Machine-learning estimates, not calculations

- monoclinic ZrO2, Nb substituting for Zr and the Ta-on-Zr substitution side by side: ML-predicted HSE06 binding energy (positive if they attract) (Fermi level at mid-gap) -0.1 eV
- polar orthorhombic HfO2, Si_Hf-Co_i complex: surrogate HSE06 binding energy of the +2 complex 1.17 eV
- bixbyite In2O3 (Ia-3), nearest-neighbour configuration of Cl at a site normally held by O and Li on the In sublattice: ML-predicted HSE06 stabilization energy of the pair in Cl_O(+1) + Li_In(0) → Cl_O–Li_In(+1) 1.09 eV
- wurtzite ZnO (P63mc), Cu atom occupying a Zn site next to a C interstitial: surrogate HSE06 complex binding energy, Cu_Zn(0) + C_i(0) + e⁻ → Cu_Zn–C_i(-1) 1.12 eV
- rutile TiO2, complex of interstitial Li and As substituting for Ti at nearest-neighbour separation: ML-predicted HSE06 energy released by the reaction As_Ti(+1) + Li_i(+1) → As_Ti–Li_i(+2) 0.11 eV
- hafnon, HfSiO4, nearest-neighbour pair of Na at an interstitial site and Mo occupying one Hf site: surrogate HSE06 binding energy (attraction positive) for Mo_Hf(-2) + Na_i(+1) → Mo_Hf–Na_i(-1) 1.79 eV
- α-quartz SiO2, C at a site normally held by Si as a nearest neighbour of one Sr atom in place of a host Si atom: ML-predicted HSE06 binding energy of the neutral pair 1.93 eV
- 4H-SiC, nearest-neighbor pair of interstitial O and N on the Si site: estimated HSE06 binding energy (attraction positive) for N_Si(+1) + O_i(0) → N_Si–O_i(+1) 1.4 eV
- wurtzite GaN, complex of substitutional S on the N sublattice and interstitial Na: ML-HSE06 binding energy (positive if they attract) (between neutral defects) -0.42 eV
- InGaZnO4 (P2/m), Na on the Ga sublattice next to the W-on-In substitution, an ordered alloy: ML-HSE06 binding energy of the neutral pair 5.27 eV
- zinc-blende GaAs (F-43m), F at an interstitial site and the Ga_As substitutional defect side by side: ML-estimated HSE06 binding energy of the 0 complex 0.99 eV
- wurtzite AlN, 1NN complex of a single Zn atom replacing Al with one Zr atom in place of a host Al atom: ML-predicted HSE06 binding energy (positive if they attract) (Zn_Al(-1) + Zr_Al(+1) → Zn_Al–Zr_Al(0)) 0.67 eV
- zinc-blende ZnSe, H_i interstitial beside substitutional gallium on the zinc sublattice: estimated HSE06 binding energy (attraction positive) for Ga_Zn(+1) + H_i(-1) → Ga_Zn–H_i(0) 0.93 eV
- zinc-blende SiGe (F-43m), antimony at a silicon site paired with an extra, interstitial manganese atom, an ordered alloy: surrogate HSE06 binding energy when E_F lies at the conduction band's bottom 0.26 eV
- cubic diamond (carbon), Sc at a substitutional site adjacent to vanadium at a substitutional site: ML-estimated hybrid DFT (HSE06) binding energy of the complex (Sc_C^× + vanadium_C^• → (Sc_C–vanadium_C)^•, positive if bound) 2.54 eV
- zinc-blende InP, B substituting for In paired with a Ga_P substitution: ML-estimated HSE06 charge-conserving binding energy for B_In(0) + Ga_P(-2) → B_In–Ga_P(-2) 0.35 eV